A machine-learned model estimated all of the following values to approximate the stated functional; they are not calculations or measurements. Some random noise has been added.

For a single S atom replacing Si at the boundary between Si(110) and a film of Zr3Au (relaxed from COD 1510331) (remark: an idealized interface), the minimum segregation energy (interface minus semiconductor interior, at the most favourable site) at the surrogate r2SCAN level of theory is -2.7 eV.
The short answer is that the surrogate HSE06 defect binding energy (pair and separate parts all uncharged, positive means bound) for the Mo interstitial paired with Pt on the Al sublattice at nearest-neighbour distance in θ-Al2O3 is 2.9 eV.
For the Au_i defect at the boundary between Ge(110) and a film of ErAs (rock salt) (remark: an idealized interface), we find the surrogate r2SCAN best-site segregation energy to be -3.2 eV.
At the surrogate HSE06 level, the binding energy (separated minus paired, all defects neutral) for the Au-on-In substitution next to substitutional Sr on the In site in InP (F-43m) is about 0.73 eV.
The surrogate r2SCAN+rVV10 result for the work of separation of C40-type TaSi2(10-11) covered first with 1.29 ML of Mn and then with Tl(0001) (remark: this method has passed no lab check, and failed one on pairs that react) is 1.7 J/m².
Question: For polar orthorhombic hafnia-type ZrO2(100) covered first with 13.6 Cr atoms per square nanometre and then with Ni(001) (remark: not checked against measurements), what is the film-substrate work of separation (including relaxation, with the impurity remaining on the surface where it is more stable) in surrogate r2SCAN? Answer: 2.7 J/m².
Our surrogate HSE06 estimate of the trap binding energy (last interstitial only, all species neutral, positive if trapped) for the N interstitial added to the As4V complex in germanium is 0.3 eV.
Note on MgO(001) (rock salt structure) covered first with S at an areal density of 6.3 nm^-2 and then with Au(001) (remark: not checked against measurements): relaxed work of separation with surrogate r2SCAN is 0.4 J/m².
The value we adopt for the surrogate HSE06 pair dissociation energy (energy needed to split the neutral pair into isolated neutral defects) of substitutional Al on the Ti site paired with a single Cl interstitial at nearest-neighbour distance in tetragonal SrTiO3 is about 1.2 eV.
Question: For Hf at an interstitial site held at a dopant-vacancy complex of composition SnV in Ge (Fd-3m), what is the attachment energy (one extra neutral interstitial joining a neutral cluster, positive if bound) in surrogate HSE06? Answer: 2.9 eV.
Note on an interstitial vanadium atom paired with P at a site normally held by Zn at nearest-neighbour distance in ZnTe: neutral-pair binding energy with surrogate HSE06 is about 3.1 eV.
Surrogate HSE06 puts the binding energy (cost of moving the two defects far apart, all species neutral) for the Zr-on-Ge substitution and one Sr atom in place of a host Si atom in adjacent positions in the SiGe (F-43m) lattice at about 2.17 eV.
For the N_Se substitutional defect and the Ga_Zn substitutional defect on neighbouring sites in ZnSe, the surrogate HSE06 pair binding energy (energy of the isolated neutral defects minus that of the neutral pair) is 3.2 eV.
